(Nb2O5)0.274(PbO)0.382(HfO2)0.242(SnO2)0.102 glass was studied in ML-r2SCAN+rVV10 (remark: a learned potential made the glass), where its E-modulus equals 63 GPa. Within ML-r2SCAN+rVV10, C12H10F3N3O [P-1] is found to have an effective hole mass of 10.3 m_e. Within an ML model of a dielectric-dependent hybrid+SOC, the interface of BaSn0.5Hf0.5O3 with AgNb0.75Ta0.25O3 (substrate: BaSnO3(001)) (remark: this method failed a lab check) is found to have a CBM of AgTa0.25Nb0.75O3 relative to BaHf0.5Sn0.5O3 of -3.15 eV. the aluminum gallium bismuth oxide Al3GaBi2O9 [I-4m2] was studied in ML-r2SCAN+U, where its formation energy equals -2.47 eV/atom. Within ML-hybrid DFT (HSE06), C16H16ClN3F4 [P-1] is found to have a predicted energy band gap of 4.22 eV. Within ML-DFT (r2SCAN), Ir in Al at 400 K is found to have a free energy of grain boundary segregation of -0.63 eV. the scandium tantalum carbide ScTaC2 [R-3m] was studied in ML-r2SCAN+rVV10, where its predicted energy band gap equals 0.00 eV. CdMgP4Si2 [P4/mnc] (at 300 K) was studied in ML-r2SCAN+rVV10, where its isotopically pure κph equals 11.6 W m⁻¹ K⁻¹. Ga diffusion via vacancies in gallium [I4/mmm] (path: the easiest) was studied in ML-r2SCAN on a learned potential's paths, where its migration energy equals 0.18 eV. Within ML-r2SCAN+rVV10, amorphous Hf68Al17Si15 oxynitride with 15% N (remark: a learned potential made the glass) is found to have an E-modulus of 147 GPa. Within ML-r2SCAN+rVV10 with HSE06 band edges, a film of Zn(0001) on CaTiO3(100) is found to have an electron injection barrier of 0.19 eV. MgSc2Pd3 intermetallic [P4/mmm] was studied in ML-DFT (r2SCAN), where its predicted energy band gap equals 0.00 eV. Within ML-r2SCAN+rVV10, AsN5SiSr3 [P63mc] is found to have a formation energy of -0.97 eV/atom. Within ML-DD-RSH-CAM, an O interstitial (O_{i}) in scandia [C2/m] (remark: further charges may be stable) is found to have an acceptor ionization energy (-1/0) of 3.34 eV. Within ML-DFT (r2SCAN), Y and Au on each other's sites in Y2Rh3AuHg2 [Pmmm] (charge: 0) is found to have a formation energy of a pair of neighbouring anti-site defects of 2.09 eV. A neutral B vacancy (V_{B}) in B3Ba3GaO9 [R-3] (B-rich) was studied in ML-DFT (r2SCAN), where its formation enthalpy equals 9.05 eV.